Crystal, Symmetry, Theory, K/μ
Sc4C2BiP, P-6m2, ML-r2SCAN meta-GGA, 1.80
DyCa8Ir2, C2/m, ML-r2SCAN meta-GGA, 1.99
Sr2AuSn6, Cmmm, ML-r2SCAN meta-GGA, 1.94
Ti3Pt2Rh, P4/mmm, ML-r2SCAN meta-GGA, 2.39
Ni3Hf2TiN6, C2/m, ML-r2SCAN meta-GGA, 1.91
Sr3Mg2Sc12Ge3N5, Pmn21, ML-r2SCAN meta-GGA, 1.60
Mg2ZrSnN4, P2/m, ML-r2SCAN meta-GGA, 1.47
Na2Pr3Ta2Te8, C2/m, ML-r²SCAN+rVV10, 1.77